- ScRu on 4H-SiC(0001): ML-r2SCAN with HSE06 band edges (remark: this method failed a lab check) n-type Schottky barrier height 1.28 eV
- Ca2 O6 Rb3 Sb1 [#12]: ML-r2SCAN+U bulk modulus 80 GPa
- Al1 K1 O6 Si2 [#15]: ML-r²SCAN static dielectric constant ε0 7.2
- Fe1 Ge1 Li4 O6 [#5], T/K = 300: ML-r2SCAN+U lattice thermal conductivity κ_pure of isotopically pure material 6.2 W m⁻¹ K⁻¹
- S8 V5 [#2], point defect Vac_{V}⁰, under vanadium-rich conditions: ML-r²SCAN energy of formation 3.63 eV
- C6H11NMn2 [#14]: ML-HSE estimated VBM–CBM gap 3.95 eV
- Mg1 O12 Ru2 Sr6 [#12]: ML-HSE optical dielectric constant 4.58
- Co19 Ga9 Mo6 Zn2 [#115]: ML-r²SCAN plasma frequency ωp 2.58 eV